Rough figures, taken from calculations and perturbed at random

diamond-cubic carbon in Fd-3m, Mg diffusing interstitially, q=+2 by approximate r2SCAN meta-GGA -> three-dimensional migration energy 2.3 eV
corundum aluminum(III) oxide in R-3c, vanadium diffusing interstitially, q=+2, unpaired electrons: 3 by approximate HSE06 hybrid DFT -> migration barrier along [0 0 1] 3.31 eV
zinc monoselenide, K diffusing interstitially, q=+1 by approximate HSE06 hybrid DFT -> three-dimensional migration energy 0.69 eV
SiC in F-43m, Sb migration by the vacancy mechanism, 3C, on Si's site, paired with a vacancy of Si, charge 0, unpaired electrons: 1 by approximate r2SCAN meta-GGA -> three-dimensional migration energy 4.12 eV